{"formula": "AgBe4(LaO3)3", "sg": "P2/c", "xc": "ML-r2SCAN", "elastic constant (C12) [GPa]": 98}
{"formula": "PZn13", "sg": "C2/m", "xc": "ML-r2SCAN", "elastic constant (C12) [GPa]": 62}
{"formula": "intermetallic Ca2Mg4CuIn", "sg": "Amm2", "xc": "ML-r2SCAN", "elastic constant (C12) [GPa]": 36}
{"formula": "intermetallic LaIr2Al5", "sg": "Immm", "xc": "ML-r2SCAN", "elastic constant (C12) [GPa]": 80}
{"formula": "NiSbF5", "sg": "C2/c", "xc": "ML-r²SCAN+U", "elastic constant (C12) [GPa]": 19}
{"formula": "Al35VN36 (aluminum vanadium nitride)", "sg": "P3m1", "xc": "ML-r2SCAN", "elastic constant (C12) [GPa]": 130}
{"formula": "Ca7TiAs6 (calcium titanium arsenide)", "sg": "Ibam", "xc": "ML-r2SCAN", "elastic constant (C12) [GPa]": 29}
{"formula": "intermetallic VNb5Al2", "sg": "P-4m2", "xc": "ML-r2SCAN", "elastic constant (C12) [GPa]": 109}
{"formula": "Ce2InO (cerium indium oxide)", "sg": "R-3m", "xc": "ML-r2SCAN", "elastic constant (C12) [GPa]": 41}
{"formula": "intermetallic Ti3Mg", "sg": "Pm-3n", "xc": "ML-r2SCAN", "elastic constant (C12) [GPa]": 57}
{"formula": "NdGd3S6 (neodymium gadolinium sulfide)", "sg": "Pmc21", "xc": "ML-r2SCAN", "elastic constant (C12) [GPa]": 49}
{"formula": "intermetallic Sr2Pt5Al5", "sg": "Amm2", "xc": "ML-r2SCAN", "elastic constant (C12) [GPa]": 82}
{"formula": "MgGe2Se5", "sg": "P2221", "xc": "ML-r2SCAN", "elastic constant (C12) [GPa]": 14}
{"formula": "Zr4Ta2Mn6In3Fe4", "sg": "P4/mmm", "xc": "ML-r2SCAN", "elastic constant (C12) [GPa]": 58}
{"formula": "intermetallic MnCu6In5", "sg": "Cmmm", "xc": "ML-r2SCAN", "elastic constant (C12) [GPa]": 55}
{"formula": "intermetallic Ba2ZnGa", "sg": "R3m", "xc": "ML-r²SCAN+rVV10", "elastic constant (C12) [GPa]": 12}
{"formula": "Sc6N5F", "sg": "C2/m", "xc": "ML-r2SCAN", "elastic constant (C12) [GPa]": 93}
{"formula": "Ba2In6AgP2Pd2", "sg": "P3m1", "xc": "ML-r2SCAN", "elastic constant (C12) [GPa]": 47}
{"formula": "Lu4FeGeS8O7", "sg": "P-1", "xc": "ML-r2SCAN", "elastic constant (C12) [GPa]": 47}
{"formula": "MnLa4As5 (manganese lanthanum arsenide)", "sg": "P2", "xc": "ML-r2SCAN", "elastic constant (C12) [GPa]": 41}
{"formula": "intermetallic TaVZn2Ni4", "sg": "P-6m2", "xc": "ML-r2SCAN", "elastic constant (C12) [GPa]": 147}
{"formula": "Ca2AgGa6", "sg": "C2/m", "xc": "ML-r2SCAN", "elastic constant (C12) [GPa]": 43}
{"formula": "CH4CsN3", "sg": "P21/c", "xc": "ML-r²SCAN+rVV10", "elastic constant (C12) [GPa]": 16}
{"formula": "intermetallic ZrNbAl", "sg": "Pmmm", "xc": "ML-r2SCAN", "elastic constant (C12) [GPa]": 111}